# Learned estimates of DFT results for materials that may not exist (not simulated directly)

an ML model of a learned potential run on amorphous Si52La41Sc7 oxide finished: mass density (ρ) = 4.26 g/cm³
ML-DFT-r2SCAN run on CdTe(110) contacted by TaSi₂ finished: specific interface energy γ_i = 1.67 J/m²
ML-DFT-r2SCAN run on Zr (space group P6/mmm), dilute limit of Sc doping finished: enthalpy of solution from the pure element = -0.03 eV
ML-r2SCAN+rVV10 with HSE06 band edges run on PdF₄(110)/HgCdTe₂(001) [zincblende (100)] heterojunction finished: hole barrier from the film into the substrate = -1.99 eV